Calculated results with some random noise added

Within approximate HSE, a strontium substitutional on hafnium adjacent to a copper interstitial (Sr_Hf–Cuᵢ) in m-HfO₂ (remark: the host may rearrange around Sr_Hf(0)) is found to have an E_bind for neutral defects (positive = bound) of 6.29 eV.

A scandium substitutional on silicon adjacent to a silicon-on-carbon antisite defect (ScSi–SiC) in 4H-SiC (P6₃mc, No. 186) was studied in approximate HSE, where its E_bind for Sc_Si⁰ + Si_C⁺¹ + 2 h⁺ → (Sc_Si-Si_C)⁺³ (positive = bound) equals 2.98 eV.

Within approximate HSE, Fe migration by the interstitial mechanism in Ga2O3 (C2/m) (β-phase, charge +2, unpaired electrons: 4) is found to have a migration barrier E_m in the [0 1 0] direction of 0.3 eV.